Compound, Symmetry, System, Theory, Remark, Result
AlAs0.8125Sb0.1875/GaAs0.625Sb0.375 on InP(001), -, -, ML-HSE06 with spin–orbit coupling, this method failed a lab check, Ec(GaAs0.625Sb0.375) - Ec(AlAs0.8125Sb0.1875) -0.3 eV
a-Te67Sb19Ge14, -, -, ML-r²SCAN with HSE06's shift, a learned potential made the glass; this method failed a lab check, estimated optical band gap (Tauc) 0.6 eV
AlO (aluminum(II) oxide), "Imm2, No. 44", -, ML-r2SCAN, -, ion-clamped dielectric constant 3.5
AgYO2, R-3m, "Ag migration by the interstitial mechanism, charge: 1, path: the easiest", ML-HSE06 on a learned potential's paths, -, migration barrier 0.2 eV
Rb2HfSO6(311), "Fm-3m, No. 225", -, ML-r²SCAN+rVV10, -, γ_surf 0.7 J/m^2
C10H14N3O8P, P-1, "neutral O vacancy, O-rich", ML-r2SCAN, -, defect formation energy 2.5 eV
SnFeF5, "C2/c, No. 15", -, ML-r²SCAN and HSE06, -, low-frequency dielectric constant 21
amorphous Dy0.9Ta0.1O1.6/4H-SiC interface, -, -, ML-r²SCAN with hybrid band edges, a learned potential made the glass; this method failed a lab check; 4f levels left out, Ec(Dy0.9Ta0.1O1.6) - Ec(4H-SiC) 0.0 eV
"PtIn2(111)/Mo(110), fit 3", -, -, ML-r²SCAN+rVV10, this method failed a lab check, work of separation W_sep 2.7 J/m^2
TeSO4, "Cc, No. 9", "N at the O position (N_{O}), defect formation energy minimized over growth conditions", ML-r²SCAN with HSE06 band edges, further charges may be stable, energy of defect formation with the Fermi level at the gap centre 2.8 eV
Ir2MoO7, "P2_1/c, No. 14", -, ML-HSE06, -, estimated band gap 0.0 eV
Cs5SnAs2P, "P2_1/c, No. 14", -, ML-r2SCAN, -, electronic dielectric permittivity εel (r2SCAN meta-GGA) 6.2